Compound, Theory, Interface energy [J/m²]
ZrAl3 on ZnO(10-10), ML-r²SCAN, -1.96